# Learned estimates of DFT results for materials that may not exist

largely disordered IrTi on top of a-Al2O3, interfacial oxygen 2 nm⁻² by ML-r2SCAN meta-GGA (remark: a learned potential made the glass) -> unrelaxed work of separation 3.5 J/m²
largely disordered La3Cr on top of a-HfO2 by ML-r2SCAN meta-GGA (remark: a learned potential made the glass) -> unrelaxed work of separation 3.5 J/m²
Nb3Zr on amorphous Al2O3 by ML-r2SCAN meta-GGA (remark: a learned potential made the glass) -> unrelaxed work of separation 3.1 J/m²
crystalline Zr3SrN4 on top of a-ZrO2 by ML-r2SCAN meta-GGA (remark: a learned potential made the glass) -> unrelaxed work of separation 2.5 J/m²